ScSb3Se2S4 (P3m1) was studied in ML-r²SCAN, where its predicted band-gap energy equals 1.01 eV. Within ML-r2SCAN+rVV10, a dilute W solute in Bi (R-3m) is found to have a heat of solution ΔH_sol from the pure element of 3.96 eV.